Estimated by a model fitted to DFT

## 4H-SiC, F_C-Pt_C complex
ML-estimated HSE06 results
pair binding energy at total charge -1: 2.36 eV

## α-quartz SiO2 in P3221, C on Si's site next to Sr on Si's site
ML-estimated HSE06 results
binding energy (positive if they attract) (C_Si(0) + Sr_Si(-1) → C_Si–Sr_Si(-1)): 1.73 eV

## β-Ga2O3, Mo on the Ga sublattice and Na on the Ga sublattice side by side
estimated HSE06 results
complex binding energy, Mo_Ga(+2) + Na_Ga(-1) → Mo_Ga–Na_Ga(+1): 2.25 eV

## c-Si, Pd on Si's site next to Pd on Si's site
estimated HSE06 results
binding energy (positive if they attract) (Fermi level at the valence band's top): 0.79 eV

## HfO2 in Pca21, Sn on Hf's site next to interstitial H
ML-estimated HSE06 results
binding energy (Fermi level at mid-gap): 0.15 eV

## wurtzite GaN in P63mc, Br at a N site paired with Hf in place of one Ga atom
ML-HSE06 results
binding energy at E_F = the valence band's top: -1.09 eV

## wurtzite AlN, Ti on the Al site next to an extra, interstitial Li atom
ML-HSE06 results
reaction energy gain for Ti_Al(+1) + Li_i(+1) → Ti_Al–Li_i(+2): -0.47 eV

## quartz-type GeO2, calcium in place of one germanium atom paired with the oxygen vacancy
ML-HSE06 results
binding energy (attraction positive) for Ca_Ge(-1) + v_O(0) → Ca_Ge–v_O(-1): 2.29 eV

## θ-Al2O3, Ga on Al's site next to Ti on Al's site
ML-predicted HSE06 results
binding energy for E_F pinned at the conduction band's bottom: 0.09 eV